Values estimated by a neural network for known or invented materials (not calculations).

(001) AgIn3P2Te2 surface (No. 115)
functional: ML-r²SCAN+rVV10
predicted energy gap at the surface: 0.34 eV